Estimated by a model fitted to DFT

When Pa-3 PtP2(110) on P63/mmc MoS2(0001) is calculated with ML-r2SCAN+rVV10, the work of separation per unit area is 0.3 J m-2.
When orthorhombic NiGe(001) covered by hexagonal PtSn(10-10) is calculated with ML-r2SCAN+rVV10, the work of separation per unit area is 2.4 J m-2.
When P6222 TaGe2(10-10) on R3m GeTe(11-20) is calculated with ML-r2SCAN+rVV10 (remark: this method failed a lab check: work of separation), the work of separation per unit area is 1.7 J m-2.
We ran ML-r2SCAN+rVV10 on MgCu2-type HfMo2(111) covered by CsCl-type HoMg(110) and found that its work of separation per unit area is 3.4 J m-2.
We ran ML-r2SCAN+rVV10 on hexagonal Sr(10-11) covered by orthorhombic NiSi(001) and found that its work of separation per unit area is 2.1 J m-2.
When cubic Cu3NbSe4(110) covered by hexagonal Zr(0001) is calculated with ML-r2SCAN+rVV10 (remark: this method failed a lab check: work of separation), the work of separation per unit area is 2.4 J m-2.
When F-43m TiPtGe(110) on F-43m InAs(100) is calculated with ML-r2SCAN+rVV10, the work of separation per unit area is 2.3 J m-2.
We ran ML-r2SCAN+rVV10 on tetragonal GeO2(100) covered by L12-ordered CuAu3(100) (remark: this method failed a lab check: work of separation) and found that its work of separation per unit area is 0.8 J m-2.